Estimated by a model fitted to DFT

| Formula | System | Theory | Complex binding energy for total charge 0 [eV] |
|---|---|---|---|
| ZB InP | K on In's site next to interstitial Li | ML-predicted HSE06 | 0.59 |